crystal, space group, case, theory, remark, result
Cu4ZrCeCl16, "P-4, tetragonal", -, ML-r2SCAN and HSE06, -, static εr 7.7
Si17N18, "Cm, monoclinic", -, ML-r²SCAN, -, static εr 8.7
amorphous Si27.6Sr5.6Nb1.7O65.1, -, -, ML-r2SCAN with HSE06's shift, a learned potential made the glass; this method failed a lab check, estimated Tauc gap 5.10 eV
monolayer PbI2/Zn(0001), -, -, ML-r2SCAN+rVV10, -, energy per unit area to separate the interface into unrelaxed slabs 0.26 J m⁻²
Ag4PtS4, "I4/mmm, tetragonal", (4 1 1) slab, ML-r²SCAN, -, electron work function 5.43 eV
HgLi2SiTe4, "I-4, tetragonal", temperature: 300, ML-r2SCAN+rVV10, -, "average LTC at 300 K excluding isotope scattering, from r2SCAN Boltzmann transport calculations 1.13 W m-1 K-1"
PbTl2O4, "Fd-3m, cubic", -, ML-r²SCAN, without LO-TO splitting, highest-frequency Γ mode without LO–TO splitting 535 cm^-1
"Co2Si contact to Si(110), with interfacial Er", -, -, ML-r²SCAN, -, specific interface energy γi 0.06 J m⁻²
"AlAsP (P content 43.75%)–AlP heterointerface, pseudomorphic on Si(001)", -, -, ML-HSE06 + SOC, this method failed a lab check, barrier height for electrons going from AlAs0.5625P0.4375 to AlP -0.10 eV
"Al0.625Ga0.375As0.3125P0.6875–GaAsP (P content 87.5%) heterointerface, pseudomorphic on AlAs0.9375P0.0625(001)", -, -, ML-HSE06 + SOC, this method failed a lab check, barrier height for holes going from Al0.625Ga0.375As0.3125P0.6875 to GaAs0.125P0.875 -0.32 eV
amorphous Si32.7Al8.2O21.9N37.2, -, -, ML-r2SCAN+rVV10, a learned potential made the glass, mass density (ρ) 2.91 g/cc
RhAlNp8Na2O28, "C2/m, monoclinic", -, "ML-r2SCAN, quasi-harmonic to first order", -, direction-averaged linear expansion coefficient αL(300 K) computed with the r2SCAN functional 5.6 ×10⁻⁶ K⁻¹
Ca3GeO(011) with a Cu2ZnSiS4(010) overlayer, -, -, ML-r2SCAN+rVV10 with HSE06 band edges, -, barrier height for holes going from Cu2ZnSiS4 to Ca3GeO -2.00 eV
Ca2HfCu4Ge2Au, P4/nmm, -, ML-r²SCAN, -, bulk modulus K 90 GPa
MnBaAsF, "P4/nmm, tetragonal", "(0 0 1) slab, from the bulk band edges", ML-HSE06, -, valence band maximum below the vacuum level 3.23 eV
SnBe3Mg3Hf3O14, "I41md, tetragonal", -, ML-r²SCAN, -, estimated band gap Eg 4.05 eV
amorphous Nb13.5Hf7.9Si5.9Mg5.6O67.1, -, -, ML-r2SCAN with HSE06's shift, a learned potential made the glass; this method failed a lab check, estimated Tauc gap 4.46 eV
BiGaO3(100) on a CuBS2(101) substrate, -, -, ML-r2SCAN+rVV10, this method failed a lab check, work per unit area to separate the interface into two free surfaces 1.01 J m⁻²
Ga2AuSc, "P4/mmm, tetragonal", -, ML-r²SCAN, -, ħω_p 6.34 eV
Tl, "Pm-3n, cubic", iridium dissolved at low concentration, ML-r²SCAN, -, solution energy E_sol (elemental solute reference) 1.54 eV
CaS(100) with an OsSi(110) overlayer, -, -, ML-r2SCAN+rVV10 with HSE06 band edges, -, barrier height for holes going from OsSi to CaS 2.12 eV
Hf5RbSe6, "P-6m2, hexagonal", -, ML-r²SCAN, -, shear modulus G 48.9 GPa
"SiGe (Ge content 87.5%)–SiGe (Ge content 25%) heterointerface, pseudomorphic on AlAs0.875Sb0.125(001)", -, -, ML-HSE06 + SOC, this method failed a lab check, barrier height for holes going from Si0.125Ge0.875 to Si0.75Ge0.25 0.35 eV
Ta2Ni on O-terminated diamond(001), -, -, ML-r2SCAN with HSE06 band edges, this method failed a lab check, Schottky barrier Φn 3.00 eV